Y2ScAg3 [P4/mmm, no. 123]
functional: ML-r2SCAN meta-GGA
elastic tensor component C12: 61 GPa

Cu8Ga2Ge [C2/m, no. 12]
functional: ML-r2SCAN meta-GGA
elastic tensor component C12: 120 GPa

CaCrIrO4 [P4_122, no. 91]
functional: ML-r²SCAN+U
elastic tensor component C12: 118 GPa

YPd8Au2 [C2/m, no. 12]
functional: ML-r2SCAN meta-GGA
elastic tensor component C12: 140 GPa

CaBa2Ir [Cmcm, no. 63]
functional: ML-r2SCAN meta-GGA
elastic tensor component C12: 13 GPa

Ca2RhCu2 [C2/m, no. 12]
functional: ML-r2SCAN meta-GGA
elastic tensor component C12: 47 GPa

Cr47SnC48 [P-62m, no. 189]
functional: ML-r2SCAN meta-GGA
elastic tensor component C12: 168 GPa

IrY8 [I4/mmm, no. 139]
functional: ML-r2SCAN meta-GGA
elastic tensor component C12: 26 GPa

Lu2Y2C3 [Cmmm, no. 65]
functional: ML-r²SCAN+rVV10
elastic tensor component C12: 40 GPa

Ir5AlSb [P4/mmm, no. 123]
functional: ML-r2SCAN meta-GGA
elastic tensor component C12: 194 GPa

Nb6InBi [Pm-3, no. 200]
functional: ML-r2SCAN meta-GGA
elastic tensor component C12: 126 GPa

Y5Au2Si2 [Cmce]
functional: ML-r2SCAN meta-GGA
elastic tensor component C12: 51 GPa

Li4MnGeO6 [C2]
functional: ML-r²SCAN+U
elastic tensor component C12: 78 GPa

Dy7InCo7Sn7Pt3 [P4mm]
functional: ML-r2SCAN meta-GGA
elastic tensor component C12: 62 GPa

TiCrRuIn [F-43m]
functional: ML-r2SCAN meta-GGA
elastic tensor component C12: 121 GPa

RbNa2I3 [Immm, no. 71]
functional: ML-r²SCAN+rVV10
elastic tensor component C12: 8 GPa